Estimates for ideal, clean interfaces

a LaBi(100)/AgSbF$_6$(100) stack was studied in estimated r2SCAN+rVV10 (remark: this method failed a lab check: work of separation), where its work of separation equals 1.2 J/m². Ti(0001) on LaInO3(100) (orthorhombic perovskite structure) was studied in estimated r2SCAN+rVV10 (remark: this method failed a lab check: a work of adhesion's change between two substrates), where its work of separation equals 4 J/m².